1. monoclinic C₈H₈Cu₂N₈ (P2₁/c, No. 14), C vacancy (VC): ML-r2SCAN+rVV10 with HSE06 band edges (remark: further charges may be stable) Ec − ε(0/-) 1.82 eV
2. tetragonal strontium trisulfide (SrS₃) (P-42₁m, No. 113), N on the S site (NS): ML-DD-RSH-CAM (remark: further charges may be stable) Ec − ε(0/-) 1.08 eV